Estimated by a model fitted to DFT

[ML-predicted HSE06] 3C-SiC, As_C substitution next to a P atom occupying a Si site (remark: shallow levels aren't counted): +2/+1 level, VBM-referenced = 1.93 eV